Machine-learning estimates, not calculations

Pm-3m ScPt(111) on Fm-3m Rh(111) | ML-r2SCAN+rVV10 | work of separation 3.72 J m-2
hexagonal molybdenum ditelluride (0001) deposited on rhombohedral Ba₂NF(011̄2) | ML-r2SCAN+rVV10 | work of separation 0.37 J m-2
cubic hafnium carbide (100) deposited on perovskite Ti₃AlN(100) | ML-r2SCAN+rVV10 | work of separation 2.39 J m-2
P63/mmc Os(10-11) on Fm-3m K2Te(111) | ML-r2SCAN+rVV10 (remark: this method failed a lab check: work of separation) | work of separation 1.02 J m-2
kagome CoSn(101̄0) deposited on monoclinic Pd₇Se₂(001) | ML-r2SCAN+rVV10 | work of separation 3.06 J m-2
orthorhombic TaNi₃(100) deposited on hexagonal ruthenium(101̄0) | ML-r2SCAN+rVV10 | work of separation 5.56 J m-2
Fm-3m GeTe(100) on F-43m TiPtSn(110) | ML-r2SCAN+rVV10 | work of separation 1.77 J m-2
Pm-3m PdCu3(111) on P63mc BeO(0001)A | ML-r2SCAN+rVV10 (remark: this method failed a lab check: work of separation) | work of separation 1.76 J m-2
rhombohedral aluminum fluoride (011̄2) deposited on PbFCl-type barium hydride chloride (001) | ML-r2SCAN+rVV10 | work of separation 0.36 J m-2
hexagonal cadmium sulfide (101̄0) deposited on rhombohedral RbYS₂(112̄0) | ML-r2SCAN+rVV10 | work of separation 0.7 J m-2
cubic Ba₃SnO(111) deposited on cubic gallium arsenide (111)B | ML-r2SCAN+rVV10 (remark: this method failed a lab check: work of separation) | work of separation 2 J m-2
barium(110)/caesium chloride-structured ruthenium monosilicide (110) stack | ML-r2SCAN+rVV10 (remark: this method has passed no lab check, and failed one on pairs that react) | work of separation 1.89 J m-2